# Values estimated by a neural network for possibly hypothetical materials

[ML-r2SCAN+rVV10] RhTe2/1L-SnO junction: work of adhesion W_adh for rigid separation = 0.33 J/m2
[ML-r2SCAN+rVV10] Co(10-10)/1L-α-In2Se3 (octahedral In down) junction: work of adhesion W_adh for rigid separation = 3.11 J/m2
[ML-r2SCAN+rVV10] graphite/1L-MoSSe (S side down) junction: work of adhesion W_adh for rigid separation = 0.33 J/m2
[ML-r2SCAN+rVV10] monolayer MoSe2 on TiN(110): work of adhesion W_adh for rigid separation = 1.19 J/m2
[ML-r2SCAN+rVV10] Tl(10-10)/1L-ZrS2 junction: work of adhesion W_adh for rigid separation = 0.56 J/m2
[ML-r2SCAN+rVV10] NiSi2(110)/1L-InSe junction: work of adhesion W_adh for rigid separation = 0.33 J/m2
[ML-r2SCAN+rVV10] Au(110)/1L-WSi2N4 junction: work of adhesion W_adh for rigid separation = 0.51 J/m2
[ML-r2SCAN+rVV10] CuZn(110)/1L-SnO junction: work of adhesion W_adh for rigid separation = 0.91 J/m2
[ML-r2SCAN+rVV10] NiSi2(111)/1L-antimonene junction: work of adhesion W_adh for rigid separation = 0.79 J/m2
[ML-r2SCAN+rVV10] Cd(10-10)/1L-ZrSe2 junction: work of adhesion W_adh for rigid separation = 0.50 J/m2
[ML-r2SCAN+rVV10] VN(100)/1L-HfSe2 junction: work of adhesion W_adh for rigid separation = 0.64 J/m2
[ML-r2SCAN+rVV10] monolayer GaTe on AuIn2(111): work of adhesion W_adh for rigid separation = 0.33 J/m2